Surrogate-model predictions for possibly hypothetical materials (not simulated directly)

formula & symmetry & theory & remark & estimated E$_g$ [eV] \\
\hline
TaTeSn & P21/m & ML-r2SCAN+rVV10 & - & 0.0 \\
trigonal CaFe$_2$O$_6$ & P$\bar{3}$1m, No. 162 & ML-r2SCAN & - & 1.3 \\
triclinic Cs$_{15}$Al$_3$Ga$_2$Sb$_5$As$_5$ & P$\bar{1}$, No. 2 & ML-r2SCAN+rVV10 & - & 1.2 \\
In2Hg & R-3m & ML-r2SCAN & - & 0.0 \\
monoclinic SrLaZn$_4$ & Cm, No. 8 & ML-r2SCAN & - & 0.0 \\
monoclinic BiCaS$_2$Cl & C2/m, No. 12 & ML-r2SCAN & - & 2.5 \\
orthorhombic Cs$_{11}$RbO$_3$ & Pmn2$_1$, No. 31 & ML-r2SCAN+rVV10 & - & 0.0 \\
monoclinic BSF & C2/c, No. 15 & ML-optB86b-vdW & - & 3.1 \\
tetragonal Y$_2$Rh$_3$MgSi$_4$ & P$\bar{4}$m2, No. 115 & ML-r2SCAN & - & 0.0 \\
CaHfGeO5 & C2/c & ML-r2SCAN & - & 4.6 \\
tetragonal HoMn$_2$Si$_2$ & I4/mmm, No. 139 & ML-r2SCAN & 4f levels left out & 0.0 \\
monoclinic Sr$_2$RuSe$_3$F & C2/m, No. 12 & ML-r2SCAN & - & 0.1 \\
Ge16H20Cl6N6S2Re & P-1 & ML-r2SCAN+rVV10 & - & 1.4 \\
hexagonal La$_3$Cu$_3$Sb$_4$ & P6/mmm, No. 191 & ML-r2SCAN & - & 0.0 \\
triclinic YMo$_{19}$O$_{59}$ & P1, No. 1 & ML-r2SCAN+U & - & 0.5 \\
hexagonal Nb$_6$Co$_5$Ni & P6$_3$, No. 173 & ML-r2SCAN & - & 0.0 \\